Machine-learning estimates, not calculations

Pm-3m MgAg(100) on R-3m LiCoO2(10-14)
functional: ML-r²SCAN+rVV10
remark: this method failed a lab check: work of separation
work of separation W_sep: 1.99 J/m²

Sn(100) on Zr-ended ZrB2(0001) (aluminium diboride structure)
functional: ML-r²SCAN+rVV10
remark: this method has passed no lab check, and failed one on pairs that react
work of separation W_sep: 3.28 J/m²

P63/m Nb3S4(10-10) on P63/mmc Be(0001)
functional: ML-r²SCAN+rVV10
work of separation W_sep: 1.69 J/m²

Pm-3m Ni3Si(100) on P63mc ZnO(10-10)
functional: ML-r²SCAN+rVV10
remark: this method failed a lab check: work of separation
work of separation W_sep: 2.15 J/m²

Fm-3m LaMg3(110) on R-3m PdCoO2(01-12)
functional: ML-r²SCAN+rVV10
work of separation W_sep: 3.01 J/m²

P63/mmc Co(10-11) on Pm-3m TiRu(100)
functional: ML-r²SCAN+rVV10
work of separation W_sep: 4.78 J/m²

I4/mmm Sr2TiO4(110) on I41/amd NbBO4(100)
functional: ML-r²SCAN+rVV10
work of separation W_sep: 1.85 J/m²

I4/mmm HfH2(101) on I4/mmm Gd2BiO2(001)
functional: ML-r²SCAN+rVV10
work of separation W_sep: 1.7 J/m²

Fm-3m Rh(111) on C2/m In2Ge2O7(110)
functional: ML-r²SCAN+rVV10
remark: this method failed a lab check: work of separation
work of separation W_sep: 1.6 J/m²

Pm-3m Sc3InN(110) on Cmcm Hf3AlN(010)
functional: ML-r²SCAN+rVV10
work of separation W_sep: 2.59 J/m²

Pm-3m Sc3InN(110) on Pnma YScO3(100)
functional: ML-r²SCAN+rVV10
remark: this method failed a lab check: work of separation
work of separation W_sep: 1.74 J/m²

Pm-3m TiRu(111) on Pm-3m YMg(100)
functional: ML-r²SCAN+rVV10
work of separation W_sep: 3.94 J/m²

P63mc CuI(10-10) on Fm-3m KI(100)
functional: ML-r²SCAN+rVV10
work of separation W_sep: 0.21 J/m²

P63/mmc Pt2B(0001) on I4/mmm Bi2O2Te(101)
functional: ML-r²SCAN+rVV10
remark: this method failed a lab check: work of separation
work of separation W_sep: 1.61 J/m²

P63/mmc MgMoN2(0001) on P6322 BaAl2O4(0001)
functional: ML-r²SCAN+rVV10
work of separation W_sep: 2.55 J/m²

Pm-3m TmTl(111) on P63/mmc La(0001)
functional: ML-r²SCAN+rVV10
work of separation W_sep: 2.05 J/m²

P63mc Ru7B3(0001) on P63/mmc Pt2Si3(0001)
functional: ML-r²SCAN+rVV10
work of separation W_sep: 4.5 J/m²

I-42m Cu2ZnGeS4(001) on P4/nmm Ba2OTe(001)
functional: ML-r²SCAN+rVV10
work of separation W_sep: 1.04 J/m²

CuPd(110) in contact with Ti-ended Ti3AlC2(0001) (312 MAX type)
functional: ML-r²SCAN+rVV10
remark: this method has passed no lab check, and failed one on pairs that react
work of separation W_sep: 4.7 J/m²

Pnma NiSi(001) on I4/mcm Ir3Si(101)
functional: ML-r²SCAN+rVV10
work of separation W_sep: 4.35 J/m²

P63/mmc RhTe(10-10) on Fddd RuAl2(001)
functional: ML-r²SCAN+rVV10
remark: this method failed a lab check: work of separation
work of separation W_sep: 2.07 J/m²

Fd-3m LiGa(111) on P63mc Ru7B3(0001)
functional: ML-r²SCAN+rVV10
work of separation W_sep: 3.29 J/m²

Pnma Fe3C(010) on Pm-3m TiRe(110)
functional: ML-r²SCAN+rVV10
work of separation W_sep: 4.98 J/m²

Cmcm FeAl6(001) on P6/mmm YB2(10-11)
functional: ML-r²SCAN+rVV10
work of separation W_sep: 2.64 J/m²